Surrogate-model predictions

zinc-blende GaP (F-43m), F on P's site next to interstitial H
functional: surrogate HSE06
binding energy Eb (isolated defects minus complex) for F_P^{0} + H_i^{-} -> (F_P-H_i)^{-}: 1.43 eV

CaF2 (Fm-3m), Y_Ca-Ni_i pair
functional: estimated HSE06
binding energy Eb (isolated defects minus complex) for Y_Ca^{+} + Ni_i^{+} -> (Y_Ca-Ni_i)^{2+}: -0.41 eV

bixbyite In2O3 (Ia-3), S_O-W_In pair
functional: ML-HSE06
binding energy Eb (isolated defects minus complex) for Fermi energy at mid-gap: -0.51 eV

ceria (CeO2) (Fm-3m), Al_Ce-Ca_Ce pair
functional: ML-estimated HSE06
binding energy Eb (isolated defects minus complex) for neutral defects: 1.17 eV

c-BN, Al_B-Ni_i pair
functional: ML-estimated HSE06
binding energy Eb (isolated defects minus complex) for Al_B^{0} + Ni_i^{2-} -> (Al_B-Ni_i)^{2-}: 0.95 eV

wurtzite GaN, Li_Ga-Si_N pair
functional: ML-estimated HSE06
binding energy Eb (isolated defects minus complex) for Fermi energy at the valence band edge: 6.73 eV

monoclinic HfO2 (P21/c), B on Hf's site next to Y on Hf's site
functional: ML-predicted HSE06
binding energy Eb (isolated defects minus complex) for B_Hf^{-} + Y_Hf^{-} -> (B_Hf-Y_Hf)^{2-}: 0.28 eV

HfSiO4 (I41/amd), W on Si's site next to interstitial F
functional: surrogate HSE06
binding energy Eb (isolated defects minus complex) for W_Si^{2-} + F_i^{-} -> (W_Si-F_i)^{3-}: -0.1 eV

tetragonal SrTiO3 (I4/mcm), I_O-Cl_i pair
functional: ML-estimated HSE06
binding energy Eb (isolated defects minus complex) for Fermi level at the host's own trapped hole's level: 0.09 eV

ordered Hf0.5Zr0.5O2 (Pc), As_Hf-Na_Zr pair, an ordered alloy
functional: surrogate HSE06
binding energy Eb (isolated defects minus complex) for Fermi energy at the conduction band edge: -0.84 eV

4H-SiC (P63mc), interstitial Be next to interstitial K
functional: surrogate HSE06
binding energy Eb (isolated defects minus complex) for Fermi energy at mid-gap: -0.36 eV

beta-Si3N4, N_Si-P_Si pair
functional: ML-predicted HSE06
binding energy Eb (isolated defects minus complex) for N_Si^{+} + P_Si^{+} -> (N_Si-P_Si)^{2+}: -0.28 eV